Properties predicted by machine learning for possibly hypothetical materials:

Formula & Theory & Remark & Result \\
\hline
In$_{0.5}$Ga$_{0.5}$As$_{0.9375}$Sb$_{0.0625}$–Cd$_{0.5625}$Zn$_{0.4375}$S heterointerface, (110) orientation, at the in-plane lattice constant of In$_{0.325}$Ga$_{0.675}$As & ML-HSE06 + SOC & this method failed a lab check & valence-band offset (In$_{0.5}$Ga$_{0.5}$As$_{0.9375}$Sb$_{0.0625}$ minus Zn$_{0.4375}$Cd$_{0.5625}$S) 1.56 eV \\
InP–Hg$_{0.5}$Zn$_{0.5}$S$_{0.3125}$Se$_{0.6875}$ heterointerface, (001) orientation, at the in-plane lattice constant of GaAs & ML-HSE06 + SOC & this method failed a lab check & valence-band offset (InP minus Hg$_{0.5}$Zn$_{0.5}$S$_{0.3125}$Se$_{0.6875}$) 0.20 eV \\
ZnO–Ga$_{0.875}$In$_{0.125}$N heterointerface, (10$\bar{1}$0) orientation, at the in-plane lattice constant of ZnO & ML-HSE06 + SOC & this method failed a lab check & valence-band offset (ZnO minus In$_{0.125}$Ga$_{0.875}$N) -0.08 eV \\
GaAs–Zn$_{0.3125}$Cd$_{0.4375}$Mg$_{0.25}$S heterointerface, (110) orientation, at the in-plane lattice constant of GaAs & ML-HSE06 + SOC & this method failed a lab check & valence-band offset (GaAs minus Zn$_{0.3125}$Cd$_{0.4375}$Mg$_{0.25}$S) 1.75 eV \\
Si$_{0.125}$Ge$_{0.8125}$Sn$_{0.0625}$–Al$_{0.625}$Ga$_{0.375}$As$_{0.875}$P$_{0.125}$ heterointerface, (001) orientation, at the in-plane lattice constant of GaAs & ML-HSE06 + SOC & this method failed a lab check & valence-band offset (Si$_{0.125}$Ge$_{0.8125}$Sn$_{0.0625}$ minus Al$_{0.625}$Ga$_{0.375}$As$_{0.875}$P$_{0.125}$) 1.05 eV \\
Ga$_{0.75}$In$_{0.25}$Sb–In$_{0.75}$Ga$_{0.25}$As$_{0.875}$P$_{0.125}$ heterointerface, (001) orientation, at the in-plane lattice constant of InP & ML-HSE06 + SOC & this method failed a lab check & valence-band offset (In$_{0.25}$Ga$_{0.75}$Sb minus In$_{0.75}$Ga$_{0.25}$As$_{0.875}$P$_{0.125}$) 0.95 eV \\
In0.125Al0.375Ga0.5N/In0.125Al0.875N on GaN(0001) & ML-HSE06 + SOC & this method failed a lab check & valence-band offset (In$_{0.125}$Al$_{0.375}$Ga$_{0.5}$N minus In$_{0.125}$Al$_{0.875}$N) 0.32 eV \\
GaAs$_{0.5}$P$_{0.25}$Sb$_{0.25}$–In$_{0.4375}$Al$_{0.5625}$As$_{0.5}$P$_{0.5}$ heterointerface, (001) orientation, at the in-plane lattice constant of InAs & ML-HSE06 + SOC & this method failed a lab check & valence-band offset (GaAs$_{0.5}$P$_{0.25}$Sb$_{0.25}$ minus In$_{0.4375}$Al$_{0.5625}$As$_{0.5}$P$_{0.5}$) 0.63 eV \\
Mg$_{0.25}$Cd$_{0.75}$S–Ga$_{0.5}$In$_{0.5}$As heterointerface, (110) orientation, at the in-plane lattice constant of InP & ML-HSE06 + SOC & this method failed a lab check & valence-band offset (Cd$_{0.75}$Mg$_{0.25}$S minus In$_{0.5}$Ga$_{0.5}$As) -1.61 eV \\
Al0.4375Ga0.5625As0.25Sb0.75/In0.625Al0.375As0.5Sb0.5 on InP(001) & ML-HSE06 + SOC & this method failed a lab check & valence-band offset (Al$_{0.4375}$Ga$_{0.5625}$As$_{0.25}$Sb$_{0.75}$ minus In$_{0.625}$Al$_{0.375}$As$_{0.5}$Sb$_{0.5}$) 0.04 eV \\
In$_{0.125}$Ga$_{0.875}$As$_{0.1875}$Sb$_{0.8125}$–Al$_{0.125}$Ga$_{0.875}$As$_{0.375}$Sb$_{0.625}$ heterointerface, (001) orientation, at the in-plane lattice constant of GaSb & ML-HSE06 + SOC & this method failed a lab check & valence-band offset (In$_{0.125}$Ga$_{0.875}$As$_{0.1875}$Sb$_{0.8125}$ minus Al$_{0.125}$Ga$_{0.875}$As$_{0.375}$Sb$_{0.625}$) 0.07 eV \\
Ge$_{0.75}$Si$_{0.25}$–Ge$_{0.34375}$Si$_{0.65625}$ heterointerface, (001) orientation, at the in-plane lattice constant of Si & ML-HSE06 + SOC & this method failed a lab check & valence-band offset (Si$_{0.25}$Ge$_{0.75}$ minus Si$_{0.65625}$Ge$_{0.34375}$) 0.43 eV \\